Predictions of a model fitted to DFT for possibly hypothetical materials (not calculations):

InPrHfGeSe6 in Pmn21 by ML-r2SCAN+D4 (remark: 4f levels left out) => predicted band gap 0.73 eV
InGaAl2O6 in C2/m by ML-r2SCAN+rVV10 => predicted band gap 3.27 eV